Rough figures, taken from calculations and perturbed at random

{"compound": "InGaZnO4", "space_group": "P2/m", "system": "complex of Hf substituting for In and substitutional Hf on the In sublattice, an ordered alloy", "method": "approximate HSE06", "binding energy (Fermi level at the valence band's top) [eV]": -0.06}
{"compound": "polar orthorhombic HfO2", "system": "Mg at a Hf site paired with substitutional Mg on the Hf sublattice", "method": "approximate HSE06", "remark": "the host may rearrange around Mg_Hf(0)", "binding energy (attraction positive) for Mg_Hf(-2) + Mg_Hf(0) → Mg_Hf–Mg_Hf(-2) [eV]": 1.29}
{"compound": "low quartz (SiO2)", "system": "substitutional S on the O site as a nearest neighbour of interstitial Na", "method": "approximate HSE06", "remark": "S_O–Na_i(+3) may not be converged; the host may rearrange around S_O–Na_i(+3)", "transition level above valence band (+3/0) [eV]": 2.26}
{"compound": "β-Ga2O3", "system": "In on Ga's site next to Mg on Ga's site", "method": "approximate HSE06", "binding energy with pair and constituents neutral [eV]": 0.5}
{"compound": "α-Al2O3", "system": "first-neighbour pair formed by Hf substituting for Al and substitutional Y on the Al site", "method": "approximate HSE06", "ε(+1/0) above the valence band maximum [eV]": 6.29}
{"compound": "4H-SiC", "system": "Cl at a site normally held by C as a nearest neighbour of the P_Si substitutional defect", "method": "approximate HSE06", "binding energy of the pair in charge state +3 [eV]": -0.37}
{"compound": "diamond cubic Si", "system": "S on the Si sublattice next to Ge substituting for Si", "method": "approximate HSE06", "energy lowering upon pairing, Ge_Si(0) + S_Si(+2) → Ge_Si–S_Si(+2) [eV]": -0.31}
{"compound": "monoclinic ZrO2", "system": "Nb on Zr's site next to Sr on Zr's site", "method": "approximate HSE06", "position of the -2/-3 level above the VBM [eV]": 4.45}
{"compound": "wurtzite AlN", "space_group": "P63mc", "system": "Ge replacing an Al atom next to a vacant N site", "method": "approximate HSE06", "transition level below conduction band (+2/+1) [eV]": 2.76}
{"compound": "alpha-quartz GeO2", "space_group": "P3121", "system": "interstitial H and the Y-on-Ge substitution on neighbouring sites", "method": "approximate HSE06", "remark": "Y_Ge can rearrange into a lower defect", "binding energy (positive if they attract) (Y_Ge(0) + H_i(+1) → Y_Ge–H_i(+1)) [eV]": 0.87}
{"compound": "wurtzite GaN", "space_group": "P63mc", "system": "1NN complex of a single N vacancy with substitutional C on the Ga site", "method": "approximate HSE06", "remark": "C_Ga–v_N can rearrange into a lower defect", "pair binding energy (C_Ga(+1) + v_N(+1) → C_Ga–v_N(+2)) [eV]": 1.31}